* amorphous SiO2/HfO2 gate stack with 50% B–50% La oxide dipole layer: ML-DFT-r2SCAN (remark: a learned potential made the glass; this method failed a lab check; the HfO2 is largely crystalline) V_t shift -0.47 V
* amorphous SiO2/HfO2 with an oxide layer of 75% Gd and 25% Sc: ML-DFT-r2SCAN (remark: a learned potential made the glass; this method failed a lab check; the HfO2 is largely crystalline) V_t shift -0.38 V
* amorphous SiO2/HfO2 gate stack with 75% Ti–25% Na oxide dipole layer: ML-DFT-r2SCAN (remark: a learned potential made the glass; this method failed a lab check; the HfO2 is largely crystalline) V_t shift -0.60 V
* amorphous SiO2/HfO2 gate stack with 50% Gd–50% Yb oxide dipole layer: ML-DFT-r2SCAN (remark: a learned potential made the glass; this method failed a lab check; the HfO2 is largely crystalline) V_t shift -0.37 V
* amorphous SiO2/HfO2 gate stack with 75% Ac–25% Sc oxide dipole layer: ML-DFT-r2SCAN (remark: a learned potential made the glass; this method failed a lab check; the HfO2 is largely crystalline) V_t shift -0.52 V
* amorphous SiO2/HfO2 gate stack with 75% Tm–25% Te oxide dipole layer: ML-DFT-r2SCAN (remark: a learned potential made the glass; this method failed a lab check; the HfO2 is largely crystalline) V_t shift -0.34 V
* amorphous SiO2/HfO2 with an oxide layer of 75% Cs and 25% Mg: ML-DFT-r2SCAN (remark: a learned potential made the glass; this method failed a lab check; the HfO2 is largely crystalline) V_t shift -1.87 V
* amorphous SiO2/HfO2 gate stack with 75% Yb–25% Al oxide dipole layer: ML-DFT-r2SCAN (remark: a learned potential made the glass; this method failed a lab check; the HfO2 is largely crystalline) V_t shift -0.19 V
* amorphous SiO2/HfO2 gate stack with 75% Li–25% Ge oxide dipole layer: ML-DFT-r2SCAN (remark: a learned potential made the glass; this method failed a lab check; the HfO2 is largely crystalline) V_t shift -0.71 V
* amorphous SiO2/HfO2 with an oxide layer of 75% B and 25% Ti: ML-DFT-r2SCAN (remark: a learned potential made the glass; this method failed a lab check; the HfO2 is largely crystalline) V_t shift -0.10 V
* a-SiO2/a-HfO2 interface with BiO_x interlayer (Bi dose 10.9×10¹⁴ cm⁻²): ML-DFT-r2SCAN (remark: a learned potential made the glass; this method failed a lab check; the HfO2 is largely crystalline) V_t shift -0.72 V
* amorphous SiO2/HfO2 gate stack with 75% Lu–25% Al oxide dipole layer: ML-DFT-r2SCAN (remark: a learned potential made the glass; this method failed a lab check; the HfO2 is largely crystalline) V_t shift -0.18 V
* amorphous SiO2/HfO2 gate stack with 75% Pa–25% Ge oxide dipole layer: ML-DFT-r2SCAN (remark: a learned potential made the glass; this method failed a lab check; the HfO2 is largely crystalline) V_t shift -0.21 V
* a-SiO2/a-HfO2 interface with PoO_x interlayer (Po dose 3.6×10¹⁴ cm⁻²): ML-DFT-r2SCAN (remark: a learned potential made the glass; this method failed a lab check; the HfO2 is largely crystalline) V_t shift -0.84 V
* amorphous SiO2/HfO2 gate stack with 75% Be–25% Pr oxide dipole layer: ML-DFT-r2SCAN (remark: a learned potential made the glass; this method failed a lab check; the HfO2 is largely crystalline) V_t shift -0.15 V
* amorphous SiO2/HfO2 with an oxide layer of 50% Lu and 50% Be: ML-DFT-r2SCAN (remark: a learned potential made the glass; this method failed a lab check; the HfO2 is largely crystalline) V_t shift -0.14 V
* amorphous SiO2/HfO2 gate stack with 75% Al–25% Mg oxide dipole layer: ML-DFT-r2SCAN (remark: a learned potential made the glass; this method failed a lab check; the HfO2 is largely crystalline) V_t shift 0.01 V
* amorphous SiO2/HfO2 gate stack with 50% C–50% La oxide dipole layer: ML-DFT-r2SCAN (remark: a learned potential made the glass; this method failed a lab check; the HfO2 is largely crystalline) V_t shift -0.61 V
* a-SiO2/a-HfO2 heterostructure with a ternary oxide interlayer of 50 cation% Be and 50 cation% Ho at a cation sheet density of 10.9×10¹⁴ cm⁻²: ML-DFT-r2SCAN (remark: a learned potential made the glass; this method failed a lab check; the HfO2 is largely crystalline) V_t shift -0.18 V
* amorphous SiO2/HfO2 gate stack with 75% Be–25% Bi oxide dipole layer: ML-DFT-r2SCAN (remark: a learned potential made the glass; this method failed a lab check; the HfO2 is largely crystalline) V_t shift -0.18 V
* amorphous SiO2/HfO2 gate stack with 75% Gd–25% La oxide dipole layer: ML-DFT-r2SCAN (remark: a learned potential made the glass; this method failed a lab check; the HfO2 is largely crystalline) V_t shift -0.51 V
* amorphous SiO2/HfO2 gate stack with 75% Al–25% Te oxide dipole layer: ML-DFT-r2SCAN (remark: a learned potential made the glass; this method failed a lab check; the HfO2 is largely crystalline) V_t shift -0.07 V
* a-SiO2/a-HfO2 interface with BiO_x interlayer (Bi dose 3.6×10¹⁴ cm⁻²): ML-DFT-r2SCAN (remark: a learned potential made the glass; this method failed a lab check; the HfO2 is largely crystalline) V_t shift -0.72 V
* amorphous SiO2/HfO2 gate stack with 75% Lu–25% Ba oxide dipole layer: ML-DFT-r2SCAN (remark: a learned potential made the glass; this method failed a lab check; the HfO2 is largely crystalline) V_t shift -0.58 V
* amorphous SiO2/HfO2 with an oxide layer of 50% La and 50% Sc, at 10.9×10¹⁴ cations/cm²: ML-DFT-r2SCAN (remark: a learned potential made the glass; this method failed a lab check; the HfO2 is largely crystalline) V_t shift -0.42 V
* amorphous SiO2/HfO2 with an oxide layer of 50% Ag and 50% W: ML-DFT-r2SCAN (remark: a learned potential made the glass; this method failed a lab check; the HfO2 is largely crystalline) V_t shift -0.68 V
* stack with Ag oxide between amorphous SiO2 and amorphous HfO2: ML-DFT-r2SCAN (remark: a learned potential made the glass; this method failed a lab check; the HfO2 is largely crystalline) V_t shift -0.95 V
* a-SiO2/a-HfO2 interface with TmO_x interlayer (Tm dose 10.9×10¹⁴ cm⁻²): ML-DFT-r2SCAN (remark: a learned potential made the glass; this method failed a lab check; the HfO2 is largely crystalline) V_t shift -0.24 V
* a-SiO2/a-HfO2 interface with BO_x interlayer (B dose 3.6×10¹⁴ cm⁻²): ML-DFT-r2SCAN (remark: a learned potential made the glass; this method failed a lab check; the HfO2 is largely crystalline) V_t shift -0.14 V
* amorphous SiO2/HfO2 with an oxide layer of 50% Li and 50% Ti: ML-DFT-r2SCAN (remark: a learned potential made the glass; this method failed a lab check; the HfO2 is largely crystalline) V_t shift -0.63 V
* amorphous SiO2/HfO2 with an oxide layer of 75% Nd and 25% Ba: ML-DFT-r2SCAN (remark: a learned potential made the glass; this method failed a lab check; the HfO2 is largely crystalline) V_t shift -0.85 V
* amorphous SiO2/HfO2 gate stack with 50% Sr–50% Nb oxide dipole layer: ML-DFT-r2SCAN (remark: a learned potential made the glass; this method failed a lab check; the HfO2 is largely crystalline) V_t shift -0.66 V